Machine-learning estimates, not calculations

According to ML-DFT-HSE06, a F interstitial defect next to Se replacing As in GaAs has a complex binding energy (isolated defects minus complex) for E_F = E_v + E_g/2 of 0.46 eV.
According to estimated DFT-HSE06, Mg on La's site next to Zr on La's site in rhombohedral LaAlO3 [R-3c] has a complex binding energy (isolated defects minus complex) for n-type limit, E_F = E_c of 0.13 eV.
According to ML-estimated DFT-HSE06, Si on C's site next to interstitial C in C [Fd-3m] has a complex binding energy (isolated defects minus complex) for (Si_C-C_i)^+ formed from Si_C^0 + C_i^+ of 1.29 eV.
At the ML-predicted DFT-HSE06 level, a H interstitial defect next to Mg replacing Ga in GaN shows a complex binding energy (isolated defects minus complex) for neutral pair from neutral constituents of 4.18 eV.
At the ML-estimated DFT-HSE06 level, a Ti monovacancy next to P replacing O in rutile (TiO2) shows a complex binding energy (isolated defects minus complex) for (P_O-V_Ti)^3+ formed from P_O^7+ + V_Ti^4- of 4.01 eV.
At the surrogate DFT-HSE06 level, F on O's site next to Se on O's site in hexagonal La2O3 [P-3m1] shows a complex binding energy (isolated defects minus complex) for (F_O-Se_O)^7+ formed from F_O^+ + Se_O^6+ of -0.58 eV.
According to surrogate DFT-HSE06, a native O interstitial next to Si replacing O in monoclinic HfO2 [P2_1/c] has a complex binding energy (isolated defects minus complex) for neutral pair from neutral constituents of 4.32 eV.
At the surrogate DFT-HSE06 level, Sn replacing Si next to Al replacing Si in 4H-SiC shows a complex binding energy (isolated defects minus complex) for neutral pair from neutral constituents of 0.02 eV.